{"formula": "ZnNi2Se4", "sg": "I41/amd", "xc": "ML-hybrid DFT (HSE06)", "predicted band gap [eV]": 0.00}
{"formula": "NaSr3Cr3PdO12", "sg": "P-1", "xc": "ML-hybrid DFT (HSE06)", "predicted band gap [eV]": 1.88}
{"formula": "Cs2Rb4ScTlF12", "sg": "P-1", "xc": "ML-hybrid DFT (HSE06)", "predicted band gap [eV]": 5.61}
{"formula": "Cs2MgCdInS4", "sg": "Cc", "xc": "ML-hybrid DFT (HSE06)", "predicted band gap [eV]": 2.43}
{"formula": "Mg16MnSn15O48", "sg": "R3", "xc": "ML-hybrid DFT (HSE06)", "predicted band gap [eV]": 4.11}
{"formula": "Nb2MoCN2", "sg": "P-6m2", "xc": "ML-hybrid DFT (HSE06)", "predicted band gap [eV]": 0.00}
{"formula": "Ba2GdWO6", "sg": "I4/mmm", "xc": "ML-hybrid DFT (HSE06)", "predicted band gap [eV]": 0.96}
{"formula": "Cd2SeI2", "sg": "P-3m1", "xc": "ML-hybrid DFT (HSE06)", "predicted band gap [eV]": 1.87}
{"formula": "CdSe2", "sg": "Immm", "xc": "ML-hybrid DFT (HSE06)", "predicted band gap [eV]": 0.62}
{"formula": "Ta7SiNi8P8", "sg": "P63mc", "xc": "ML-hybrid DFT (HSE06)", "predicted band gap [eV]": 0.00}
{"formula": "CoRh5S8", "sg": "F-43m", "xc": "ML-hybrid DFT (HSE06)", "predicted band gap [eV]": 0.00}
{"formula": "Ca4Y3Sc16S26", "sg": "P-1", "xc": "ML-hybrid DFT (HSE06)", "predicted band gap [eV]": 0.00}
{"formula": "PRu7C16", "sg": "P1", "xc": "ML-hybrid DFT (HSE06)", "predicted band gap [eV]": 0.00}
{"formula": "Ni2V2O7", "sg": "P21/c", "xc": "ML-hybrid DFT (HSE06)", "predicted band gap [eV]": 3.89}
{"formula": "Co12Sb3As2", "sg": "P2/m", "xc": "ML-hybrid DFT (HSE06)", "predicted band gap [eV]": 0.00}
{"formula": "CsNa9BeSb4", "sg": "P21", "xc": "ML-hybrid DFT (HSE06)", "predicted band gap [eV]": 1.40}
{"formula": "CaTe(AsO4)2", "sg": "I-4m2", "xc": "ML-hybrid DFT (HSE06)", "predicted band gap [eV]": 3.88}
{"formula": "Si2TeO7", "sg": "Pa-3", "xc": "ML-hybrid DFT (HSE06)", "predicted band gap [eV]": 4.85}
{"formula": "GaLa2LiS5", "sg": "I4/mcm", "xc": "ML-hybrid DFT (HSE06)", "predicted band gap [eV]": 2.08}
{"formula": "Mg2ZnSi2Se7", "sg": "P-42m", "xc": "ML-hybrid DFT (HSE06)", "predicted band gap [eV]": 2.81}
{"formula": "BaHgS2", "sg": "C2/m", "xc": "ML-HSEsol", "predicted band gap [eV]": 3.04}
{"formula": "H14C27I2NO3F5", "sg": "P21", "xc": "ML-hybrid DFT (HSE06)", "predicted band gap [eV]": 2.98}
{"formula": "ordered Cs0.5K0.5Ca3SiAs", "sg": "R3m", "xc": "ML-hybrid DFT (HSE06)", "predicted band gap [eV]": 1.26}
{"formula": "C14H15Cl2CrN3", "sg": "P-1", "xc": "ML-hybrid DFT (HSE06)", "predicted band gap [eV]": 3.18}
{"formula": "Cs2Hf3O6", "sg": "C2/m", "xc": "ML-hybrid DFT (HSE06)", "predicted band gap [eV]": 0.31}
{"formula": "La2ZnS4", "sg": "Pnma", "xc": "ML-hybrid DFT (HSE06)", "predicted band gap [eV]": 3.40}
{"formula": "Au3NbTe2Se2", "sg": "Cmm2", "xc": "ML-hybrid DFT (HSE06)", "predicted band gap [eV]": 1.42}
{"formula": "CaScGaTiN4", "sg": "P21/c", "xc": "ML-hybrid DFT (HSE06)", "predicted band gap [eV]": 2.45}
{"formula": "Ca3MgO4", "sg": "Pmmm", "xc": "ML-hybrid DFT (HSE06)", "predicted band gap [eV]": 5.55}
{"formula": "Ce3Th4O14", "sg": "C2/m", "xc": "ML-hybrid DFT (HSE06)", "predicted band gap [eV]": 3.40}
{"formula": "Li4GeV2MoO10", "sg": "Imm2", "xc": "ML-hybrid DFT (HSE06)", "predicted band gap [eV]": 2.18}
{"formula": "Ca23Ge4CuO32", "sg": "Amm2", "xc": "ML-hybrid DFT (HSE06)", "predicted band gap [eV]": 3.36}